# Predictions of a model fitted to DFT for known or invented materials

1. Hf<sub>2</sub>Co<sub>3</sub>Si<sub>5</sub> (C2/c, No. 15): ML-DFT-r2SCAN stiffness coefficient c<sub>33</sub> 347 GPa
2. Ag8GeP3S4 (R-3m): ML-DFT-r2SCAN stiffness coefficient c<sub>33</sub> 104 GPa